Surrogate-model predictions

| Crystal | Functional | Remark | Ideal work of separation [J m⁻²] |
|---|---|---|---|
| R-3m HgIn(01-12) on Pmc21 ScAlN2(100) [wurtzite (11-20)] | ML-estimated r2SCAN+rVV10 | this method failed a lab check: work of separation | 1.16 |
| film of tetragonal MoO2(101) on ScRh3(111) | ML-estimated r2SCAN+rVV10 | - | 3.08 |
| film of Fe3Si(111) on BiOI(001) | ML-estimated r2SCAN+rVV10 | this method failed a lab check: work of separation | 0.63 |
| film of Pb2O3(10-2) on Li3P(10-10) | ML-estimated r2SCAN+rVV10 | - | 1.19 |
| film of ScSi(111) on IrO2(100) | ML-estimated r2SCAN+rVV10 | - | 4.7 |
| film of TaN(10-10) [P-62m] on SrTl(110) | ML-estimated r2SCAN+rVV10 | - | 2.47 |
| P21/m TaSe3(001) on P4/mcc TaTe4(100) | ML-estimated r2SCAN+rVV10 | - | 0.32 |
| film of MnIr(112) on HoS(100) | ML-estimated r2SCAN+rVV10 | - | 2.46 |
| film of RuP2(001) on La2GeI2(0001) | ML-estimated r2SCAN+rVV10 | - | 0.46 |
| film of Li(100) on SnO(001) | ML-estimated r2SCAN+rVV10 | this method failed a lab check: work of separation | 0.55 |
| film of Cu3Au(100) on Cu2SiS3(010) | ML-estimated r2SCAN+rVV10 | this method failed a lab check: work of separation | 1.72 |
| film of SrTl(100) on RbCaF3(100) | ML-estimated r2SCAN+rVV10 | this method failed a lab check: work of separation | 0.53 |
| film of BaZrO3(100) on Ag2O(100) | ML-estimated r2SCAN+rVV10 | - | 1.78 |
| film of PtSn(10-10) on Ni2Si(101) | ML-estimated r2SCAN+rVV10 | - | 2.38 |
| Mo(110) on B-ended W2B(001) (CuAl2 structure) | ML-estimated r2SCAN+rVV10 | this method has passed no lab check, and failed one on pairs that react | 5.4 |
| P63/mmc Ta2AlC(0001) on P63/mmc AuSn(10-11) | ML-estimated r2SCAN+rVV10 | - | 3.29 |
| R-3c Al2O3(0001) on R-3m GaGeTe(0001) | ML-estimated r2SCAN+rVV10 | - | 0.39 |
| film of BaTe2(112) on MgGeAs2(110) | ML-estimated r2SCAN+rVV10 | - | 0.53 |
| I41md TaAs(001) on P63/mmc Dy(10-11) | ML-estimated r2SCAN+rVV10 | - | 3.49 |
| film of MoC(10-11) on TmTl(110) | ML-estimated r2SCAN+rVV10 | - | 2.96 |
| Cmc21 MoP2(010) on P4/mmm CuAu(101) | ML-estimated r2SCAN+rVV10 | - | 1.78 |
| TiN(001) on ZrO2(110) (polar orthorhombic hafnia structure) | ML-estimated r2SCAN+rVV10 | this method failed a lab check: a work of adhesion's change between two substrates | 1.32 |
| Be(0001)/antifluorite-structured Na2O(110) interface | ML-estimated r2SCAN+rVV10 | this method failed a lab check: a work of adhesion's change between two substrates | 1.44 |
| film of rock-salt NbN(100) on Au(100) | ML-estimated r2SCAN+rVV10 | - | 1.74 |